Q: What does ML-DFT (r2SCAN) give for ScAuSn2 (I4/mmm)?
A: The energy width ΔE of the hyperbolic window is 0.000 eV.

Task: estimate the ML-DFT (r2SCAN) result for ZrRu2P2 (I4/mmm).
Answer: energy width ΔE of the hyperbolic window 0.000 eV

Task: estimate the ML-DFT (r2SCAN) result for La2AgAuGe2 (P-6m2).
Answer: energy width ΔE of the hyperbolic window 0.000 eV

Q: What does ML-DFT (r2SCAN) give for InAg3Ru2O6 (C2/m)?
A: The energy width ΔE of the hyperbolic window is 0.000 eV.

Q: What does ML-r²SCAN+rVV10 give for SnBi2P (Pm)?
A: The energy width ΔE of the hyperbolic window is 0.004 eV.

Task: estimate the ML-DFT (r2SCAN) result for ScRh2Al9 (I4_1/amd).
Answer: energy width ΔE of the hyperbolic window 0.000 eV

Task: estimate the ML-DFT (r2SCAN) result for Y4Al8NiAg4Ir3 (P2/m).
Answer: energy width ΔE of the hyperbolic window 0.000 eV

Q: What does ML-DFT (r2SCAN) give for Ba2Au4In3Sb (P-4m2)?
A: The energy width ΔE of the hyperbolic window is 0.000 eV.

Task: estimate the ML-DFT (r2SCAN) result for Ca2Rh3Y3 (Immm).
Answer: energy width ΔE of the hyperbolic window 0.000 eV

Task: estimate the ML-DFT (r2SCAN) result for Mg3FeCu12 (P4/mmm).
Answer: energy width ΔE of the hyperbolic window 0.000 eV

Task: estimate the ML-DFT (r2SCAN) result for Ca14ScAl (P4/mmm).
Answer: energy width ΔE of the hyperbolic window 0.000 eV

Task: estimate the ML-DFT (r2SCAN) result for Cu3In4 (C2/m).
Answer: energy width ΔE of the hyperbolic window 0.000 eV